Estimated by a model fitted to DFT

Formula; Symmetry; Case; Method; Result
diamond-cubic Ge; Fd-3m; Bi on Ge's site next to Zn on Ge's site; ML-DFT-HSE06; binding energy (energy released on pairing) for EF at the CBM 0.8 eV
alpha-quartz SiO2; P3221; Be on Si's site next to Ge on Si's site; ML-predicted DFT-HSE06; binding energy (energy released on pairing) for EF at the VBM 0.29 eV